A fitted model's guesses for known or invented materials

V on Sn's site in TiSn3O8 (space group Immm) was studied in ML-r²SCAN with HSE06 band edges (remark: further charges may be stable), where its transition level above valence band (0/-1) equals 2.72 eV.